Rough figures, taken from calculations and perturbed at random

baddeleyite-type HfO2, Sn_Hf substitutional defect immediately neighbouring an interstitial F atom
functional: approximate HSE06
remark: Sn_Hf–F_i can rearrange into a lower defect
ε(-1/-3) referenced to the valence band edge: 4.5 eV

wurtzite GaN, nearest-neighbour configuration of an interstitial N atom and a single N interstitial
functional: approximate HSE06
ε(+2/+1) above the valence band maximum: 2.09 eV

monoclinic ZrO2, first-neighbour pair formed by the La-on-Zr substitution and the Ti_Zr substitutional defect
functional: approximate HSE06
ε(-1/-2) − E_V: 4.26 eV

α-quartz SiO2 (P3221), complex of fluorine replacing an oxygen atom and a hydrogen interstitial
functional: approximate HSE06
ε(+2/0) referenced to the valence band edge: 2.88 eV

C (Fd-3m), Si substituting for C paired with a H interstitial
functional: approximate HSE06
remark: Si_C–H_i(0) is lower with its parts further apart
position of the 0/-1 level above the VBM: 3.8 eV

2H-AlN, C on N's site next to Ca on Al's site
functional: approximate HSE06
thermodynamic 0/-1 level above the valence band: 1.35 eV

silicon, Se_Si-Se_Si pair
functional: approximate HSE06
ε(+1/0) referenced to the valence band edge: 1.45 eV

rhombohedral LaAlO3 (R-3c), 1NN complex of N substituting for O with N on the O sublattice
functional: approximate HSE06
thermodynamic 0/-2 level above the valence band: 3.2 eV

wurtzite ZnO, single Zn interstitial with Cu on the Zn sublattice as its nearest neighbour
functional: approximate HSE06
remark: Cu_Zn–Zn_i(+2) has rearranged away from the named sites
thermodynamic charge transition level (+2/+1) from the valence band: 0.82 eV

zinc-blende GaAs, Zn at a site normally held by Ga and a single As vacancy side by side
functional: approximate HSE06
remark: the host may rearrange around Zn_Ga–v_As(-2)
transition level above valence band (0/-2): 0.87 eV

rutile GeO2 (P42/mnm), empty O lattice site immediately neighbouring the Sb_Ge substitutional defect
functional: approximate HSE06
energy of the +3/+1 transition above the valence band top: 1.09 eV

2H-MoS2 (P63/mmc), N atom occupying a S site paired with Ta replacing a Mo atom
functional: approximate HSE06
transition level above valence band (0/-1): -0.16 eV

zinc-blende GaSb (F-43m), vacant Ga site immediately neighbouring Zn on the Ga sublattice
functional: approximate HSE06
remark: the host may rearrange around Zn_Ga–v_Ga(0)
energy of the 0/-2 transition above the valence band top: 0.3 eV

HfSiO4 (I41/amd), N on O's site next to Y on Hf's site
functional: approximate HSE06
(0/-1) level measured from the valence band maximum: 1.88 eV

β-Si3N4, carbon substituting for silicon next to an O_i interstitial
functional: approximate HSE06
remark: C_Si–O_i(0) can rearrange into a lower defect; C_Si–O_i can rearrange into a lower defect
0/-2 level relative to the VBM: 2.5 eV

4H-SiC, Ga on Si's site next to a vacancy of Si
functional: approximate HSE06
remark: Ga_Si–v_Si(-1) can rearrange into a lower defect; Ga_Si–v_Si can rearrange into a lower defect
transition level above valence band (-1/-2): 1.35 eV

hexagonal La2O3 (P-3m1), N_O-V_O pair
functional: approximate HSE06
remark: a level of N_O–v_O may be missing
transition level above valence band (+2/+1): 1.93 eV

HfZrO4 (Pc), F on O's site next to La on Hf's site, an ordered alloy
functional: approximate HSE06
transition level above valence band (0/-1): 5.37 eV